Estimates for ideal, clean interfaces

ML-r2SCAN+rVV10 gives Fm-3m ScB12(110)/P4/nmm ZrSiS(001) a separation work of 1.4 J/m2. ML-r2SCAN+rVV10 predicts that the Y(0001)/rock salt-type ZrN(110) interface (remark: this method has passed no lab check, and failed one on pairs that react) has an ideal work of separation (W_sep) of 3.5 J/m2.